Ba$_2$HCl$_2$F (I4mm) by ML-r²SCAN (remark: without LO-TO splitting) => highest zone-center phonon 827 cm⁻¹